Approximate values from a learned model for possibly hypothetical materials.

compound; method; remark; Schottky barrier to the conduction band [eV]
HfNi2Ga on GaP(001); ML-r2SCAN with HSE06 band edges; this method failed a lab check; 1.06
film of Ni₃Ge on ZnS(001); ML-r2SCAN with HSE06 band edges; this method failed a lab check; 1.37
film of ScP on diamond(001); ML-r2SCAN with HSE06 band edges; this method failed a lab check; 4.19
ScGa on AlGaAs2(110); ML-r2SCAN with HSE06 band edges; this method failed a lab check; 0.64
film of TaV₂ on Si(111), with segregated C; ML-r2SCAN with HSE06 band edges; this method failed a lab check; 0.47
film of AuCu₃ on AlGaSb₂(110); ML-r2SCAN with HSE06 band edges; this method failed a lab check; 0.46
film of Mo₃Ga on α-Ga₂O₃(0001); ML-r2SCAN with HSE06 band edges; this method failed a lab check; 0.92
film of TiRe on O-terminated diamond(111); ML-r2SCAN with HSE06 band edges; this method failed a lab check; 3.82
film of Hf₂Pd on β-Ga₂O₃(2̄01); ML-r2SCAN with HSE06 band edges; this method failed a lab check; -0.28
YPt2 on SiGe(110); ML-r2SCAN with HSE06 band edges; this method failed a lab check; 0.70
film of FePt on Ge(001); ML-r2SCAN with HSE06 band edges; this method failed a lab check; 0.62
film of Y₃Ge₅ on 3C-SiC(001); ML-r2SCAN with HSE06 band edges; this method failed a lab check; 0.31
film of Er₃Si₅ on c-BN(001); ML-r2SCAN with HSE06 band edges; "this method failed a lab check; 4f levels left out"; 3.35
ScSi on AlN(0001); ML-r2SCAN with HSE06 band edges; this method failed a lab check; 2.15
film of TiTe on SiGe(110); ML-r2SCAN with HSE06 band edges; this method failed a lab check; 0.61
film of La₂Ni₃ on InGaAs₂(110); ML-r2SCAN with HSE06 band edges; this method failed a lab check; -0.13
film of PdH on F-terminated diamond(111); ML-r2SCAN with HSE06 band edges; this method failed a lab check; 1.16
film of La₅Si₃ on AlN(0001); ML-r2SCAN with HSE06 band edges; this method failed a lab check; 2.08
film of VPd₂ on Si(001), with segregated La; ML-r2SCAN with HSE06 band edges; this method failed a lab check; 0.47
film of Y₂Au on 3C-SiC(001); ML-r2SCAN with HSE06 band edges; this method failed a lab check; 0.40
film of α-FeSi₂ on 6H-SiC(0001); ML-r2SCAN with HSE06 band edges; this method failed a lab check; 0.86
film of TaPd₂ on 4H-SiC(0001); ML-r2SCAN with HSE06 band edges; this method failed a lab check; 1.42
film of Pt₂Si on ZnS(110); ML-r2SCAN with HSE06 band edges; this method failed a lab check; 1.68
film of ZrNi₂Si₂ on Ge(001); ML-r2SCAN with HSE06 band edges; this method failed a lab check; 0.60
film of La₂Ni₃ on AlAs(001); ML-r2SCAN with HSE06 band edges; this method failed a lab check; 0.48
C49-TiSi2 on AlN(000-1); ML-r2SCAN with HSE06 band edges; this method failed a lab check; 2.27
film of OsB₂ on Si(110); ML-r2SCAN with HSE06 band edges; this method failed a lab check; 0.58
film of Mo₃Os on β-Ga₂O₃(2̄01); ML-r2SCAN with HSE06 band edges; this method failed a lab check; 0.09
film of Zr₅Pb₃ on β-Ga₂O₃(2̄01); ML-r2SCAN with HSE06 band edges; this method failed a lab check; -0.31
film of FeB₄ on H-terminated diamond(001); ML-r2SCAN with HSE06 band edges; this method failed a lab check; 4.91
film of Ni₂In on Ga₂AsP(110); ML-r2SCAN with HSE06 band edges; this method failed a lab check; 1.13
film of HfGa₂ on Si(001), with segregated Ir; ML-r2SCAN with HSE06 band edges; this method failed a lab check; 0.36